A fitted model's guesses for materials that may not exist (not simulated directly):

Crystal & Space group & Case & Method & Remark & Result \\
\hline
glassy Hf15.5Al10.9Si8.8O64.9 & - & - & ML-r2SCAN & a learned potential made the glass & static dielectric constant 11.1 \\
CaIn2O4 & No. 227 & Cl(O) defect & ML-r²SCAN with HSE06 band edges & further charges may be stable & (+/0) donor level above the valence band 3.53 eV \\
LaLuO3/LaScO3 heterojunction on SrSnO3(001) & - & - & an ML model of a dielectric-dependent hybrid+SOC & this method failed a lab check & valence-band edge of LaLuO3 above that of LaScO3 0.40 eV \\
glassy Al27.7Ti16.3O19.6N36.4 & - & - & ML-r²SCAN+rVV10 & a learned potential made the glass & density (d) 3.55 g/cm³ \\
ZnIn3S4 & No. 166 & neutral V(S) defect, μ_S at the S-rich limit & ML-r²SCAN+rVV10 & - & E_form 2.16 eV \\
Cd3SeTe2 & No. 43 & (010) surface, from the bulk band edges & ML-r²SCAN+rVV10 & - & valence band maximum below the vacuum level 5.65 eV \\
Zr8Rh2IrNi & C222 & (010) surface & ML-r2SCAN & - & electron work function 3.60 eV \\
Os2GaO5 & No. 160 & (11-20) surface & ML-r2SCAN & - & E_surf 1.51 J/m2 \\
Pm-3m Cu3Au(100) on Cc Cu2GeS3(010) & - & - & ML-r²SCAN+rVV10 with HSE06 band edges & this method failed a lab check & φBn 0.44 eV \\
Si0.5625Ge0.4375/Ni on Si0.03Ge0.97(110) & - & - & ML-HSE06+SOC & this method failed a lab check & valence-band edge of Si0.5625Ge0.4375 above that of Ni 0.62 eV \\
Mg3Ag4La & I4/mmm & - & ML-r2SCAN & - & plasma energy ħω_p 4.75 eV \\
ThAl2Fe4Sn3 & No. 81 & - & ML-r2SCAN & - & G 41.8 GPa \\